Learned estimates of DFT results for known or invented materials (not calculations):

ML-r2SCAN+rVV10 with HSE06 band edges run on hexagonal BaNiO3(11-20)/cubic RuS2(100) finished: valence band offset Ev(BaNiO3) − Ev(RuS2) = -1.5 eV
ML-r2SCAN+rVV10 with HSE06 band edges run on trigonal GaPO4(10-10)/tetragonal InGaAs2(001) [zincblende (100)] finished: valence band offset Ev(GaPO4) − Ev(InGaAs2) = -5.4 eV
ML-r2SCAN+rVV10 with HSE06 band edges run on monoclinic La2Si2O7(001)/cubic Si(111) finished: valence band offset Ev(La2Si2O7) − Ev(Si) = -3.6 eV
ML-r2SCAN+rVV10 with HSE06 band edges run on orthorhombic PdS2(001)/orthorhombic BaNb2O6(010) finished: valence band offset Ev(PdS2) − Ev(BaNb2O6) = 2.4 eV
ML-r2SCAN+rVV10 with HSE06 band edges run on C2/m ZnV2O6(001) on Fm-3m CaO(100), fit 2 finished: valence band offset Ev(ZnV2O6) − Ev(CaO) = -0.9 eV
ML-r2SCAN+rVV10 with HSE06 band edges run on Pnma LaLuO3(100) on Fm-3m ZrO2(110) finished: valence band offset Ev(LaLuO3) − Ev(ZrO2) = -0.1 eV
ML-r2SCAN+rVV10 with HSE06 band edges run on stannite Ag2ZnSnS4(001)/orthorhombic Sb2S3(100) finished: valence band offset Ev(Ag2ZnSnS4) − Ev(Sb2S3) = 0.7 eV
ML-r2SCAN+rVV10 with HSE06 band edges run on Imma Zn2SnO4(010) [spinel (110)] on I-42d CuGaS2(110), fit 2 finished: valence band offset Ev(Zn2SnO4) − Ev(CuGaS2) = -1.7 eV
ML-r2SCAN+rVV10 with HSE06 band edges run on tetragonal LuPO4(100)/trigonal CaZn2P2(0001) finished: valence band offset Ev(LuPO4) − Ev(CaZn2P2) = -4.4 eV
ML-r2SCAN+rVV10 with HSE06 band edges run on tetragonal Th2N2Te(101)/orthorhombic HfGeTe4(010), lattice match 2 finished: valence band offset Ev(Th2N2Te) − Ev(HfGeTe4) = 0.3 eV
ML-r2SCAN+rVV10 with HSE06 band edges run on rhombohedral MgCN2(01-12)/rock-salt NaI(100) finished: valence band offset Ev(MgCN2) − Ev(NaI) = -0.3 eV
ML-r2SCAN+rVV10 with HSE06 band edges run on ilmenite-type CaSnO3(10-14)/tetragonal Cu2WS4(001) finished: valence band offset Ev(CaSnO3) − Ev(Cu2WS4) = -1.2 eV
ML-r2SCAN+rVV10 with HSE06 band edges run on F-43m YNiSb(110) on R-3 ScCl3(0001) finished: valence band offset Ev(YNiSb) − Ev(ScCl3) = 4.4 eV
ML-r2SCAN+rVV10 with HSE06 band edges run on rock-salt LuN(100)/rhombohedral RbErS2(0001) (remark: 4f levels left out) finished: valence band offset Ev(LuN) − Ev(RbErS2) = -1.0 eV
ML-r2SCAN+rVV10 with HSE06 band edges run on SiO2(101) (I-42d)/tetragonal Pb2ZrTiO6(110) [perovskite (100)] finished: valence band offset Ev(SiO2) − Ev(Pb2ZrTiO6) = -2.3 eV
ML-r2SCAN+rVV10 with HSE06 band edges run on orthorhombic Sr2Ta2O7(010)/cubic InSb(110), lattice match 2 finished: valence band offset Ev(Sr2Ta2O7) − Ev(InSb) = -3.4 eV
ML-r2SCAN+rVV10 with HSE06 band edges run on hexagonal MoS2(0001)/orthorhombic CaB2O4(001) finished: valence band offset Ev(MoS2) − Ev(CaB2O4) = 1.7 eV
ML-r2SCAN+rVV10 with HSE06 band edges run on rhombohedral NaRhO2(0001)/paraelectric BaAl2O4(10-10), lattice match 2 finished: valence band offset Ev(NaRhO2) − Ev(BaAl2O4) = 2.2 eV
ML-r2SCAN+rVV10 with HSE06 band edges run on P-3m1 CaCd2Sb2(0001) on F-43m CdTe(110), fit 2 finished: valence band offset Ev(CaCd2Sb2) − Ev(CdTe) = 0.9 eV
ML-r2SCAN+rVV10 with HSE06 band edges run on rhombohedral MnTiO3(01-12)/orthorhombic MoO3(100) finished: valence band offset Ev(MnTiO3) − Ev(MoO3) = 2.0 eV
ML-r2SCAN+rVV10 with HSE06 band edges run on rhombohedral Ge4As2Te7(0001)/paraelectric BaAl2O4(0001) finished: valence band offset Ev(Ge4As2Te7) − Ev(BaAl2O4) = 2.2 eV
ML-r2SCAN+rVV10 with HSE06 band edges run on SiC(110) (F-43m)/tetragonal Pb2ZrTiO6(100) [perovskite (110)] finished: valence band offset Ev(SiC) − Ev(Pb2ZrTiO6) = 1.3 eV
ML-r2SCAN+rVV10 with HSE06 band edges run on rock-salt LiF(100)/tetragonal SnO2(100), lattice match 3 finished: valence band offset Ev(LiF) − Ev(SnO2) = -1.8 eV
ML-r2SCAN+rVV10 with HSE06 band edges run on tetragonal SnO2(110)/cubic SrSe(100) finished: valence band offset Ev(SnO2) − Ev(SrSe) = -2.5 eV
ML-r2SCAN+rVV10 with HSE06 band edges run on fluorite-type HgF2(111)/hexagonal ZnO(11-20) finished: valence band offset Ev(HgF2) − Ev(ZnO) = -1.3 eV
ML-r2SCAN+rVV10 with HSE06 band edges run on Cmc21 Ge2ON2(100) on C2/m As2Te3(001) finished: valence band offset Ev(Ge2ON2) − Ev(As2Te3) = -2.5 eV
ML-r2SCAN+rVV10 with HSE06 band edges run on tetragonal ZnCN2(110)/rhombohedral CdCl2(0001) finished: valence band offset Ev(ZnCN2) − Ev(CdCl2) = 1.7 eV
ML-r2SCAN+rVV10 with HSE06 band edges run on cubic SrF2(110)/rhombohedral GaF3(01-12) finished: valence band offset Ev(SrF2) − Ev(GaF3) = 4.1 eV
ML-r2SCAN+rVV10 with HSE06 band edges run on tetragonal KGa3(112)/rhombohedral SrCN2(11-20) finished: valence band offset Ev(KGa3) − Ev(SrCN2) = 2.6 eV
ML-r2SCAN+rVV10 with HSE06 band edges run on trigonal MgI2(0001)/trigonal CaMg2N2(10-11) finished: valence band offset Ev(MgI2) − Ev(CaMg2N2) = -3.3 eV
ML-r2SCAN+rVV10 with HSE06 band edges run on R-3c RhF3(10-14) on F-43m GaP(110) finished: valence band offset Ev(RhF3) − Ev(GaP) = -1.1 eV
ML-r2SCAN+rVV10 with HSE06 band edges run on tetragonal BiOI(001)/SiO2(001) (P4_12_12) finished: valence band offset Ev(BiOI) − Ev(SiO2) = 1.9 eV